{"formula": "AlN(11-20) contacted by ScPd3(100)", "xc": "ML-r²SCAN+rVV10 with HSE06 band edges", "remark": "this method failed a lab check", "electron Schottky barrier [eV]": 3.03}
{"formula": "CaHBr(001) contacted by BaPd(010)", "xc": "ML-r²SCAN+rVV10 with HSE06 band edges", "remark": "this method failed a lab check", "electron Schottky barrier [eV]": 0.15}
{"formula": "LaGaO3(100) contacted by TaB(010)", "xc": "ML-r²SCAN+rVV10 with HSE06 band edges", "remark": "this method failed a lab check", "electron Schottky barrier [eV]": 1.51}
{"formula": "Cr2O3(0001) contacted by hexagonal La(0001)", "xc": "ML-r²SCAN+rVV10 with HSE06 band edges", "remark": "this method failed a lab check", "electron Schottky barrier [eV]": 1.23}
{"formula": "WS2(0001) contacted by HoMg(100)", "xc": "ML-r²SCAN+rVV10 with HSE06 band edges", "remark": "this method failed a lab check; 4f levels left out", "electron Schottky barrier [eV]": 0.55}
{"formula": "Fd-3m YIr2(100) on P63/mmc TlInS2(10-10)", "xc": "ML-r²SCAN+rVV10 with HSE06 band edges", "remark": "this method failed a lab check", "electron Schottky barrier [eV]": 0.03}
{"formula": "rhombohedral GeTe(11-20) contacted by YbSi2(11-20)", "xc": "ML-r²SCAN+rVV10 with HSE06 band edges", "remark": "this method failed a lab check", "electron Schottky barrier [eV]": 0.56}
{"formula": "Bi2O2Se(112) contacted by Fe2B(101)", "xc": "ML-r²SCAN+rVV10 with HSE06 band edges", "remark": "this method failed a lab check", "electron Schottky barrier [eV]": -0.49}
{"formula": "SrF2(110) contacted by MgAg(110)", "xc": "ML-r²SCAN+rVV10 with HSE06 band edges", "remark": "this method failed a lab check", "electron Schottky barrier [eV]": 1.86}
{"formula": "RbErS2(10-11) contacted by monoclinic MoO2(10-1)", "xc": "ML-r²SCAN+rVV10 with HSE06 band edges", "remark": "this method failed a lab check; 4f levels left out", "electron Schottky barrier [eV]": 1.96}
{"formula": "CdZnTe2(100) [zincblende (110)] contacted by MoN(10-10)", "xc": "ML-r²SCAN+rVV10 with HSE06 band edges", "remark": "this method failed a lab check", "electron Schottky barrier [eV]": 0.48}
{"formula": "InF3(0001) contacted by Co2Si(001)", "xc": "ML-r²SCAN+rVV10 with HSE06 band edges", "remark": "this method failed a lab check", "electron Schottky barrier [eV]": 0.99}
{"formula": "SnSb2Te4(0001) contacted by Mo(110)", "xc": "ML-r²SCAN+rVV10 with HSE06 band edges", "remark": "this method failed a lab check", "electron Schottky barrier [eV]": -0.11}
{"formula": "ZrGeTe4(010) contacted by NbAs(101)", "xc": "ML-r²SCAN+rVV10 with HSE06 band edges", "remark": "this method failed a lab check", "electron Schottky barrier [eV]": 0.35}
{"formula": "Rb2O(111) contacted by TaMoN(001)", "xc": "ML-r²SCAN+rVV10 with HSE06 band edges", "remark": "this method failed a lab check", "electron Schottky barrier [eV]": 1.74}
{"formula": "ZnSe(100) contacted by Ir2Si(010)", "xc": "ML-r²SCAN+rVV10 with HSE06 band edges", "remark": "this method failed a lab check", "electron Schottky barrier [eV]": 1.41}